Estimates, from a fitted model

# ML-estimated fundamental gap [eV]; ML-estimated compression modulus [GPa]; ML-estimated static dielectric constant
Ni₀.₅Cd₀.₅O: 2.2 150 15
Ba₂SmPO₆: 5.5 130 19
NaZn₂BCl₂O₃: 6.2 31 4.8
TlGeAuS₃: 2.1 26 17
Ca₂Te₃Pd₂O₁₅: 1.9 100 10
AlTe₂O₅F: 4.5 43 10
KFe(SeO₃)₂: 2.6 37 10
PO₂: 6.6 25 5.7
In₀.₇Ga₀.₃CuTe₂: 1.1 45 12
Na₂CeAs₂: 0.79 40 17
InMnPO: 0.8 74 17
BeP₁.₈₄As₀.₁₆N₄: 5.1 190 8
Al₀.₆₄In₀.₁₃Ga₀.₂₃Sb (P6₃mc, #186): 1.1 55 14
Br₆P: 2.5 8 5.4
Al₂Te: 1.3 41 13
KYO₂: 6.1 80 12